Estimates for ideal, clean interfaces

P-3m1 ZrTe2(0001) on P21/c Ba3As14(010) | ML-estimated r2SCAN+rVV10 (remark: this method failed a lab check: work of separation) | work of separation 0.25 J/m²